Output of a DFT surrogate (not first-principles results)

Compound, Functional, Remark, Predicted Tauc bandgap Eg [eV]
a-(SnO2)0.678(Al2O3)0.111(WO3)0.211, ML-r²SCAN with HSE06's shift, a learned potential made the glass; this method failed a lab check, 3.5
amorphous Sb18Ga11Se71, ML-r²SCAN with HSE06's shift, a learned potential made the glass; this method failed a lab check, 1.3
amorphous Sr66B19Y12Lu3 oxide, ML-r²SCAN with HSE06's shift, a learned potential made the glass; this method failed a lab check, 4.5
amorphous Hf66Al34 oxynitride with 10% N, ML-r²SCAN with HSE06's shift, a learned potential made the glass; this method failed a lab check, 4.6